Estimated by a model fitted to DFT

Within ML-estimated HSE06, a nearest-neighbor pair of Ge on the In site and Cd in place of one In atom in c-In2O3 is found to have an association energy for Cd_In(0) + Ge_In(+1) → Cd_In–Ge_In(+1) of 0.29 eV.